Estimated by a model fitted to DFT

formula & space group & case & method & remark & transition level ε(+/0) measured from the VBM [eV] \\
\hline
monoclinic HfO2 & P21/c & In on Hf's site next to La on Hf's site & ML-hybrid DFT (HSE06) & shallow levels aren't counted & 0.35 \\